* K₆IBr₂F₃ [C2/m]: ML-HSE06 predicted energy band gap 5.13 eV